Values estimated by a neural network for possibly hypothetical materials

1. La2Mn3In10Pt3 in P-3m1: ML-r²SCAN elastic modulus c12 55 GPa
2. La2CuGa3 in P-6m2: ML-r²SCAN elastic modulus c12 50 GPa
3. YbCu4Al8 in I4/mmm: ML-r²SCAN elastic modulus c12 59 GPa
4. YMn6Co6B6 in R3m: ML-r²SCAN elastic modulus c12 105 GPa
5. Nd13Gd3O24 in P1: ML-r²SCAN elastic modulus c12 105 GPa
6. Mg2H in P-3m1: ML-r²SCAN elastic modulus c12 25 GPa
7. ordered Hf0.25Zr0.75 in Pmmn: ML-r²SCAN elastic modulus c12 68 GPa
8. Be6In2S in P63mc: ML-r²SCAN elastic modulus c12 41 GPa
9. Rb2Na2Cu7Se7 in Cmcm: ML-r2SCAN+rVV10 elastic modulus c12 26 GPa
10. Sc2LiGeSi in C2/m: ML-r²SCAN elastic modulus c12 47 GPa
11. La2Au17 in R-3m: ML-r²SCAN elastic modulus c12 117 GPa
12. Ba4Fe4O11 in Pm: ML-r2SCAN+U and HSE06 elastic modulus c12 73 GPa
13. HfZr2O3 in P-3m1: ML-r²SCAN elastic modulus c12 119 GPa
14. PdAgIrAl in P4mm: ML-r²SCAN elastic modulus c12 107 GPa
15. LaInAl in Immm: ML-r²SCAN elastic modulus c12 34 GPa
16. Hf4Ga4H11NO7 in P-1: ML-r2SCAN+rVV10 elastic modulus c12 56 GPa
17. Ba4Y2Ni2O11 in Pmc21: ML-r2SCAN+U elastic modulus c12 67 GPa
18. DySeF in P63/mmc: ML-r²SCAN elastic modulus c12 66 GPa
19. La4IrCu3 in Pca21: ML-r²SCAN elastic modulus c12 48 GPa
20. SrLaS2F in P4/nmm: ML-r2SCAN+rVV10 elastic modulus c12 50 GPa
21. Ca2PdZr6 in P-3m1: ML-r²SCAN elastic modulus c12 47 GPa
22. KAlAs2O7 in P-1: ML-r²SCAN elastic modulus c12 40 GPa
23. Sc3PdAu2In3 in P-62m: ML-r²SCAN elastic modulus c12 75 GPa
24. MoCoMgRh in Pmmm: ML-r²SCAN elastic modulus c12 111 GPa